Machine-learning estimates for known or invented materials (not calculations)

## Ca4AuSb3 (P21/m), (001) surface
ML-r²SCAN results
surface energy per unit area: 0.51 J/m²

## La7Y3TmCu3Pd (P4/mmm)
ML-r²SCAN results
shear modulus of elasticity: 21.3 GPa

## SnxZr1−xO2 (x = 0.6)–SiGe3 interface
ML-r2SCAN with hybrid band edges results
remark: a learned potential made the glass; this method failed a lab check
CBO (Sn0.6Zr0.4O2 − SiGe3): 0.12 eV

## ScPt5S (P3m1)
ML-r²SCAN results
predicted E_gap: 0.00 eV

## ZnxCd1−xSe (x = 0.5)/In0.125Al0.4375Ga0.4375P on InP(001)
ML-HSE06 + spin-orbit coupling results
remark: this method failed a lab check
VBO (Zn0.5Cd0.5Se − In0.125Al0.4375Ga0.4375P): -0.50 eV

## Y3Co2B2N3 (I4/mmm), (110) surface
ML-r²SCAN results
work function Φ: 2.95 eV

## KAg2IrCl6 (R3m)
ML-r2SCAN+rVV10 results
hole effective mass: 3.04 m0

## KGa3Te8Br12 (R32)
ML-GW (G0W0 from HSE06) results
predicted E_gap: 2.88 eV

## HfZr2Ag (P4/mmm)
ML-r²SCAN results
bulk modulus: 105 GPa

## amorphous Hf22.5La11.8Mg1.4O64.2
ML-r2SCAN+rVV10 results
remark: a learned potential made the glass
ΔEf: -3.74 eV/atom

## amorphous Zn17.7Ba11.2W8.4Te2.8O59.8
ML-r2SCAN with HSE06's shift results
remark: a learned potential made the glass; this method failed a lab check
predicted Tauc gap: 4.03 eV

## 3C-SiC(110) covered by Pd
ML-r²SCAN results
interfacial energy: -0.20 J/m²